Predictions of a model fitted to DFT for possibly hypothetical materials.

ML-r2SCAN+rVV10 run on Ca5GaSn2 in Pbam finished: Young's modulus E = 61 GPa
ML-r²SCAN run on Sr₂ZrCo₁₁P₇ in Pnma finished: Debye sound velocity vD = 4.16 km s⁻¹